Estimates, from a fitted model

The ML-estimated electron affinity associated with Sn₂O is 4.63 eV.